Machine-learning estimates, not calculations

Pt (001)/Mo-terminated Mo3Si (110) stack by ML-estimated r2SCAN+rVV10 (remark: this method has passed no lab check, and failed one on pairs that react) => work of separation 5.6 J/m²
MgCu2 (110) (Fd-3m) covered by SrPd2 (110) (Fd-3m) by ML-estimated r2SCAN+rVV10 => work of separation 3 J/m²
Zr3Te (101) (I-4) covered by YSi2 (10-10) (P6/mmm) by ML-estimated r2SCAN+rVV10 => work of separation 2.5 J/m²
CuPN2 (101) (I-42d) covered by Ti (10-10) (P6_3/mmc) by ML-estimated r2SCAN+rVV10 (remark: this method failed a lab check: work of separation) => work of separation 4.7 J/m²